Estimated by a model fitted to DFT

hexagonal BN, W_B substitution beside an O atom occupying a N site; ML-predicted HSE06; pair binding energy (O_N(+1) + W_B(+1) → O_N–W_B(+2)) -0.41 eV
SiC, Sn substituting C and migrating via a C vacancy in the +2 charge state, 4H; ML-estimated r2SCAN; activation energy for migration 5.81 eV
wurtzite BeO, nearest-neighbor pair of magnesium on the beryllium site and iodine at an oxygen site; ML-estimated HSE06 (remark: shallow levels aren't counted); energy of the +1/-1 transition above the valence band top 7.46 eV
monoclinic HfO2, Be_Hf-Lu_Hf pair; surrogate HSE06; stabilization energy of the pair in Be_Hf(0) + Lu_Hf(-1) → Be_Hf–Lu_Hf(-1) 0.8 eV
crystalline InGaZnO4, with Ga and Zn ordered in rows, vacancy on the Ga site beside Ti replacing an In atom; ML-predicted HSE06 (remark: shallow levels aren't counted); ε(-1/-2) measured down from the conduction band edge 1.63 eV
B4 ZnO, nearest-neighbor pair of substitutional silicon on the oxygen sublattice and sulfur in place of one oxygen atom; ML-predicted HSE06; pair binding energy (S_O(0) + Si_O(+4) → S_O–Si_O(+4)) 0.66 eV
m-ZrO2, In on Zr's site next to interstitial F; estimated HSE06 (remark: shallow levels aren't counted); 0/-2 thermodynamic level below the CBM 3.52 eV
diamond (C), Ge on C's site next to Zn on C's site; surrogate HSE06 (remark: shallow levels aren't counted); E(0/-1) − E_VBM 3.87 eV
silicon, Mn_i defect directly beside Te substituting for Si; ML-estimated HSE06; binding energy (positive if they attract) (between neutral defects) 0.8 eV
AlN, Sb_int carrying total charge +1, wurtzite; ML-estimated r2SCAN; diffusion barrier 1.55 eV
α-Al2O3, scandium replacing an aluminum atom beside beryllium at an aluminum site; surrogate HSE06; binding energy (positive if they attract) (Be_Al(+1) + Sc_Al(0) → Be_Al–Sc_Al(+1)) 0.41 eV
diamond-cubic Ge (Fd-3m), Te on the Ge site beside an O_Ge substitution; estimated HSE06; energy lowering upon pairing, O_Ge(-2) + Te_Ge(+2) → O_Ge–Te_Ge(0) 2.25 eV
hafnon, HfSiO4, Cd at a site normally held by Hf as a nearest neighbour of interstitial Ni; ML-predicted HSE06; stabilization energy of the pair in Cd_Hf(-2) + Ni_i(+1) → Cd_Hf–Ni_i(-1) 1.43 eV
bulk 2H-MoS2, Ni at a site normally held by Mo and one Sb atom in place of a host Mo atom on neighbouring sites; ML-predicted HSE06; E_B (neutral) 0.12 eV
tetragonal SrTiO3 (I4/mcm), F_O-Zn_Ti pair; estimated HSE06; energy lowering upon pairing, F_O(+1) + Zn_Ti(0) → F_O–Zn_Ti(+1) 0.24 eV
c-In2O3, substitutional Ga on the In site adjacent to a vanadium interstitial; ML-estimated HSE06; binding energy of the complex ((Ga_In–vanadium_i)¹⁺ formed from Ga_In⁰ + vanadium_i¹⁺, isolated defects minus complex) 0.49 eV
rutile GeO2, nearest-neighbour configuration of Mo at a site normally held by Ge and a single B atom replacing Ge; estimated HSE06; Fermi-level-dependent binding energy at the valence band's top 0.58 eV
β-Si3N4, complex of cadmium in place of one silicon atom and a Nb_Si substitution; surrogate HSE06; reaction energy gain for Cd_Si(0) + Nb_Si(+1) → Cd_Si–Nb_Si(+1) 0.57 eV
zinc-blende GaAs, Be_Ga substitution paired with a hydrogen interstitial; surrogate HSE06 (remark: shallow levels aren't counted); position of the 0/-2 level above the VBM 1.34 eV
wurtzite GaN, nearest-neighbour configuration of one Co atom in an interstitial position and a vacant Ga site; estimated HSE06 (remark: shallow levels aren't counted); (+2/+1) level measured from the valence band maximum 0.97 eV
beta-Ga2O3 (C2/m), Ge substituting for Ga paired with an extra F atom between lattice sites at nearest-neighbour distance; ML-estimated HSE06; binding energy associated with Ge_Ga(+1) + F_i(0) → Ge_Ga–F_i(+1) -0.07 eV
rock-salt TiC, Ta_C with a neighbouring V_C; ML-predicted r2SCAN; migration barrier 4.72 eV
tungstenite (WS2) (P63/mmc), Mn on the W site next to a Ta atom occupying a W site; estimated HSE06 (remark: shallow levels aren't counted); distance of the 0/-1 level below the conduction band 0.63 eV
A-type La2O3, Sb on La's site next to interstitial La; estimated HSE06; reaction energy gain for Sb_La(-2) + La_i(0) → Sb_La–La_i(-2) 1.79 eV
TiN (Fm-3m), Ca migration by the vacancy mechanism, rock-salt, on Ti's site, paired with a vacancy of Ti; ML-r2SCAN; rate-limiting migration barrier 3.82 eV
bulk 2H-WSe2, interstitial Be atom immediately neighbouring Al at a site normally held by W; estimated HSE06 (remark: shallow levels aren't counted); depth of the 0/-1 level below the CBM 0.9 eV
HfZrO4 (Pc), Ca on Hf's site next to a vacancy of Zr, an ordered alloy; surrogate HSE06 (remark: shallow levels aren't counted); position of the 0/-2 level above the VBM 1.41 eV